Output of a DFT surrogate for materials that may not exist

When CaThCo4Zn4 in P4/mmm is calculated with ML-r2SCAN, quasi-harmonic to first order, the mean linear thermal expansion at 300 K by r2SCAN is 13 10⁻⁶/K.

When Cu3CrO6 in R-3, No. 148 is calculated with ML-r2SCAN, the shear modulus is 62 GPa.

We ran ML-LDA on the (110) surface of SrCa2Cu2NiB3 in Cmcm and found that its surface energy is 1.1 J/m2.

We ran ML-r2SCAN and r2SCAN+rVV10 on C2H8BrN in C2/c, No. 15 and found that its static dielectric constant is 4.7.

We ran ML-HSE06 on a (0001) slab of RbTlY2S4 in R-3, No. 148 (from the bulk band edges) and found that its ionization energy is 2.9 eV.

We ran ML-r2SCAN on VGe2 on GaAs(110) and found that its interface energy is 1.1 J/m².

We ran ML-r2SCAN+rVV10 on a TiN (001)/TiAl-terminated Ti3AlN (111) stack (remark: this method failed a lab check) and found that its work of separation is 2.8 J/m².

We ran ML-r2SCAN on Nb2Co3Sn2Ge5 in Cmm2, No. 35 and found that its plasma frequency is 2.4 eV.